Properties predicted by machine learning for possibly hypothetical materials (not simulated directly).

Formula & Symmetry & System & Theory & Remark & Result \\
\hline
BC2As & I-42d & - & ML-DFT (r2SCAN) & - & mean linear thermal expansion at 300 K 3 ppm/K \\
SrZrO3/PbHfxTi1−xO3 (x = 0.25) heterojunction on PrScO3(001) & - & - & an ML model of a dielectric-dependent hybrid + SOC & this method failed a lab check & electron barrier from the first layer into the second -2.0 eV \\
Ta4AlSi & P4/mcc & neutral Ta vacancy, Ta-rich & ML-DFT (r2SCAN) & - & formation energy 3.4 eV \\
MoP (molybdenum monophosphide) & P63/mmc, No. 194 & - & ML-DFT (r2SCAN) & - & resistivity at 300 K 18 μΩ cm \\
Ga4In2Be3Se12 & I-4, No. 82 & - & ML-r²SCAN+rVV10 & - & bulk modulus 48 GPa \\
Cu6Si2Sb2O13 & P1 & - & ML-DFT (r2SCAN) & - & hole mass 14 m_e \\
Ca3MgSi2O8 (tricalcium magnesium disilicate) & Pmc21, No. 26 & - & ML-r²SCAN+U & - & static dielectric constant 10 \\
AlSr3P3 & Imm2, No. 44 & - & ML-DFT (r2SCAN) & - & predicted band gap 1.1 eV \\